Task: estimate the ML-r²SCAN result for Nb2VFe2Os7 (space group P4/mmm).
Answer: mean imaginary part of the interband dielectric function from 800 to 2500 nm 58